Values estimated by a neural network for materials that may not exist (not simulated directly):

ML-DFT (r2SCAN) run on CaRu₂Sb₂O₇(0001) slab (R32, no. 155) finished: ionization energy = 3.72 eV
ML-r2SCAN+rVV10 run on Na3SiTe3 (P21/c), (010) surface finished: ionization energy = 4.41 eV
ML-DFT (r2SCAN) run on K2MgPb (Cmcm), (110) surface finished: ionization energy = 2.32 eV
ML-r2SCAN+rVV10 run on Fr2MnTiS4 (P2/c), (011) surface finished: ionization energy = 3.78 eV
ML-DFT (r2SCAN) run on Pb₃(BO₃)₂(001) slab (C2/m, no. 12) finished: ionization energy = 5.19 eV
ML-DFT (r2SCAN) run on Li₅YSe₄(011) slab (Immm, no. 71) finished: ionization energy = 4.86 eV
ML-r2SCAN+rVV10 run on C₂H₇GdO₈S(010) slab (P1̄, no. 2) finished: ionization energy = 6.97 eV
ML-DFT (r2SCAN) run on CaSb₂O₄(010) slab (Pbcm, no. 57) finished: ionization energy = 5.93 eV
ML-DFT (r2SCAN) run on La12Gd4Lu6Ti3O37 (C2/c), (11-2) surface finished: ionization energy = 2.66 eV
ML-r2SCAN+U+rVV10 run on Hf₂WO₆(101̄1) slab (P3̄1m, no. 162) finished: ionization energy = 5.20 eV
ML-DFT (r2SCAN) run on CuAlS₂(101) slab (I4̄2d, no. 122) finished: ionization energy = 5.40 eV
ML-r2SCAN+rVV10 run on MnHgTe₂P₄(100) slab (I4̄, no. 82) finished: ionization energy = 5.01 eV